Estimated by a model fitted to DFT

- Na(110) on top of orthorhombic perovskite-type CaTiO$_{3}$(100): ML-estimated r2SCAN+rVV10 (remark: this method failed a lab check: a work of adhesion's change between two substrates) work of separation 0.76 J/m²